Q: What does ML-r2SCAN+rVV10 give for a film of tetragonal TaO2 (100) on monoclinic MgV2O6 (001) (remark: this method failed a lab check)?
A: The ideal work of separation (W_sep) is 1.33 J/m^2.

Task: estimate the ML-r2SCAN+rVV10 result for a film of monoclinic TaSb2 (10-1) on rock-salt ThGe (100) (remark: this method failed a lab check).
Answer: ideal work of separation (W_sep) 1.18 J/m^2

Task: estimate the ML-r2SCAN+rVV10 result for a film of cubic Ge (111) on cubic CdTe (100) (remark: this method failed a lab check).
Answer: ideal work of separation (W_sep) 1.10 J/m^2

Task: estimate the ML-r2SCAN+rVV10 result for P63/mmc Cr2AlC(0001) on I4/mmm K2HgO2(001) (remark: this method failed a lab check).
Answer: ideal work of separation (W_sep) 0.64 J/m^2

Q: What does ML-r2SCAN+rVV10 give for a film of orthorhombic Sr3As4 (110) on orthorhombic InPO4 (112) (remark: this method failed a lab check)?
A: The ideal work of separation (W_sep) is 1.32 J/m^2.

Task: estimate the ML-r2SCAN+rVV10 result for Cmc21 Bi2SiO5(110) on Fm-3m LaBi(100) (remark: this method failed a lab check).
Answer: ideal work of separation (W_sep) 1.08 J/m^2

Task: estimate the ML-r2SCAN+rVV10 result for P4/mmm FePt(001) on Pnma TiB(001) (remark: this method failed a lab check).
Answer: ideal work of separation (W_sep) 4.83 J/m^2

Task: estimate the ML-r2SCAN+rVV10 result for a film of orthorhombic YGe (010) on proustite Ag3AsS3 (11-20) (remark: this method failed a lab check).
Answer: ideal work of separation (W_sep) 1.80 J/m^2

Task: estimate the ML-r2SCAN+rVV10 result for a film of hexagonal PtSn (10-11) on rhombohedral GeSb2Te4 (0001) (remark: this method failed a lab check).
Answer: ideal work of separation (W_sep) 1.04 J/m^2

Q: What does ML-r2SCAN+rVV10 give for a film of hexagonal BeO (10-10) on rhombohedral Sr2NI (10-14) (remark: this method failed a lab check)?
A: The ideal work of separation (W_sep) is 0.82 J/m^2.

Q: What does ML-r2SCAN+rVV10 give for a film of cubic Fe (110) on cubic SiGe (110) (remark: this method failed a lab check)?
A: The ideal work of separation (W_sep) is 3.56 J/m^2.

Task: estimate the ML-r2SCAN+rVV10 result for a film of cubic CdTe (110) on tetragonal CuAl2 (110) (remark: this method failed a lab check).
Answer: ideal work of separation (W_sep) 0.91 J/m^2

Task: estimate the ML-r2SCAN+rVV10 result for P4/nmm BaHfN2(001) on P-3m1 HfTe2(0001) (remark: this method failed a lab check).
Answer: ideal work of separation (W_sep) 0.60 J/m^2

Task: estimate the ML-r2SCAN+rVV10 result for a film of rhombohedral Y2C (10-14) on tetragonal SnO2 (100), fit 2 (remark: this method failed a lab check).
Answer: ideal work of separation (W_sep) 3.93 J/m^2

Task: estimate the ML-r2SCAN+rVV10 result for a film of tetragonal AlInAs2 (001) [zincblende (100)] on zircon-type YVO4 (100) (remark: this method failed a lab check).
Answer: ideal work of separation (W_sep) 0.50 J/m^2

Task: estimate the ML-r2SCAN+rVV10 result for a film of face-centered cubic Pt (111) on cubic YNiBi (110) (remark: this method failed a lab check).
Answer: ideal work of separation (W_sep) 3.40 J/m^2

Q: What does ML-r2SCAN+rVV10 give for a film of face-centered cubic Pt (110) on orthorhombic YCrO3 (100), fit 2 (remark: this method failed a lab check)?
A: The ideal work of separation (W_sep) is 2.04 J/m^2.

Q: What does ML-r2SCAN+rVV10 give for a film of α-GaF3 (01-12) on vacancy-ordered double perovskite Cs2ZrCl6 (111) (remark: this method failed a lab check)?
A: The ideal work of separation (W_sep) is 0.20 J/m^2.

Q: What does ML-r2SCAN+rVV10 give for Fm-3m KBr(100) on P63/mmc CuLuO2(10-10) (remark: this method failed a lab check)?
A: The ideal work of separation (W_sep) is 0.39 J/m^2.

Q: What does ML-r2SCAN+rVV10 give for Pbam Pb3O4(100) on I4/mmm Ba2HfS4(001) (remark: this method failed a lab check)?
A: The ideal work of separation (W_sep) is 0.71 J/m^2.

Task: estimate the ML-r2SCAN+rVV10 result for Fdd2 PtF4(010) on F-43m CdTe(110) (remark: this method failed a lab check).
Answer: ideal work of separation (W_sep) 1.27 J/m^2

Q: What does ML-r2SCAN+rVV10 give for Cmcm TaB(010) on Pm-3m BaZrO3(100) (remark: this method failed a lab check)?
A: The ideal work of separation (W_sep) is 2.70 J/m^2.

Q: What does ML-r2SCAN+rVV10 give for a film of orthorhombic CrB (111) on orthorhombic GeS (001) (remark: this method failed a lab check)?
A: The ideal work of separation (W_sep) is 1.32 J/m^2.

Q: What does ML-r2SCAN+rVV10 give for I4/mcm Ta2Ni(110) on P4/nmm Ba2OTe(001) (remark: this method failed a lab check)?
A: The ideal work of separation (W_sep) is 1.28 J/m^2.